(001) ordered Hf$_{0.25}$Ti$_{0.75}$O$_{2}$ surface (Pnma), from the bulk band edges by ML-r2SCAN -> ionization energy 7.64 eV